Machine-learning estimates, not calculations

Formula  Method  Interfacial work of separation [J m⁻²]
P63/mmc PtSb(10-10) on P63/mmc TiSe(10-10)  surrogate r²SCAN+rVV10  0.64